Task: estimate the ML-r2SCAN with HSE06's shift result for melt-quenched amorphous Si0.74Y0.21Al0.05OxNy (N/(N+O) = 0.48) (remark: a learned potential made the glass; this method failed a lab check).
Answer: estimated optical band gap E_g from the Tauc plot 4.74 eV

Q: What does ML-r2SCAN+rVV10 give for Sb3O4 (P21/c)?
A: The valence-band hole effective mass is 1.50 m₀.

Q: What does ML-r²SCAN give for SnSrTe2 (Cm) (temperature: 300)?
A: The κ_L (avg., isotopically pure, 300 K, r2SCAN-BTE) is 1.50 W/(m K).

Q: What does ML-r2SCAN+rVV10 give for a (0001) slab of Cd11Ga8Sb16W (R-3)?
A: The surface energy γ is 0.56 J/m².

Q: What does ML-r²SCAN give for a (0 1 0) slab of InB3N4 (Pmn21)?
A: The valence band maximum below the vacuum level is 5.25 eV.

Q: What does ML-r²SCAN give for nitrogen in nickel at 800 K?
A: The segregation free energy at grain boundaries (ΔF_seg) is -0.81 eV.

Task: estimate the ML-r2SCAN+rVV10 result for BaLa3Pt2 (C2/m).
Answer: compression modulus 27.7 GPa

Q: What does ML-r2SCAN with HSE06 band edges give for a Tm-for-Sn substitution in zinc hexafluorostannate (ZnSnF6) (R-3) (in the growth that favours it most) (remark: further charges may be stable)?
A: The defect formation energy E^f for a mid-gap Fermi level is 0.91 eV.

Task: estimate the ML-r2SCAN+rVV10 result for Ag(111) on LiYF4(101) (scheelite structure) (remark: this method failed a lab check).
Answer: interfacial work of separation 0.38 J/m²

Task: estimate the ML-r²SCAN result for Y2Ir5C4 (Fmmm).
Answer: unscreened plasma frequency 3.34 eV

Q: What does ML-r²SCAN give for Ca3ZnO4 (Pmn21) (at 300 K)?
A: The κ_L (isotopically pure) is 10.4 W/(m K).

Q: What does ML-r2SCAN+rVV10 give for NiAsTe4 (P2/m)?
A: The unscreened plasma frequency is 3.94 eV.